formula  space group  system  functional  remark  result
SrCaCdSbAs  No. 4  (001) facet  ML-r²SCAN  -  IP 3.22 eV
Ba₈Sb₁₀O₂₇  No. 44  -  ML-r²SCAN  without LO-TO splitting  top zone-centre optical mode 732 cm-1
Sc₈Ti₄C₃Br₃O₂  No. 195  (Br_O + O_Br) defect complex, charge: 0  ML-r²SCAN  -  antisite pair formation energy (nearby sites) 2.87 eV
amorphous As₀.₇₃Se₀.₂Ge₀.₀₇  -  -  ML-r²SCAN  a learned potential made the glass  static dielectric constant 14.5
RuAl(110) on LaInO3(010) (orthorhombic perovskite structure)  -  -  ML-r2SCAN+rVV10  this method failed a lab check  work of separation (WoS) 2.49 J/m2
Fm3̄m TaN(100)/R3m Sb₂TeSe₂(0001) stack  -  -  ML-r2SCAN+rVV10 with HSE06 band edges  this method failed a lab check  n-SBH -0.37 eV
Cs₂TlBiSe₃  No. 198  selenium-site tellurium (Te_{Se}), at the allowed chemical potentials that minimize its formation energy  ML-r2SCAN+rVV10 with HSE06 band edges  further charges may be stable  defect formation energy at mid-gap 0.21 eV
SrS3  P-421m  (001) surface  ML-r²SCAN  -  γ_surf 0.43 J/m2
amorphous N53La47 oxide  -  -  ML-r2SCAN with HSE06's shift  a learned potential made the glass; this method failed a lab check  predicted Tauc gap 4.33 eV
ordered Zn₀.₂₅Cd₀.₇₅Te  No. 156  -  ML-r2SCAN+rVV10  -  K0 43.9 GPa
Cu with P in solid solution (900 K)  -  -  ML-r²SCAN  -  GB segregation free energy -0.83 eV
TiTaO₄  No. 109  -  ML-r2SCAN+U  -  shear modulus of elasticity 98 GPa